Estimates for ideal, clean interfaces

## CoAl(100)/Cu(110)
ML-predicted r2SCAN+rVV10 results
W_sep: 4.3 J m-2

## P42/mnm V8N(100) on Fm-3m Ir(110)
ML-predicted r2SCAN+rVV10 results
W_sep: 6.5 J m-2

## In(110)/V(110)
ML-predicted r2SCAN+rVV10 results
W_sep: 2.7 J m-2

## Ba(110)/C(111) (diamond structure) interface
ML-predicted r2SCAN+rVV10 results
remark: this method failed its lab check
W_sep: 1.2 J m-2

## ErAs(100)/YCu5(10-10)
ML-predicted r2SCAN+rVV10 results
W_sep: 1.9 J m-2

## WTe2(001)/AuI(001)
ML-predicted r2SCAN+rVV10 results
remark: this method failed a lab check: work of separation
W_sep: 0.2 J m-2

## P-3m1 Ta2C(10-10) on Pm-3m MgAu(111)
ML-predicted r2SCAN+rVV10 results
W_sep: 3.3 J m-2

## Al(100)/SrRuO3(010)
ML-predicted r2SCAN+rVV10 results
W_sep: 3.9 J m-2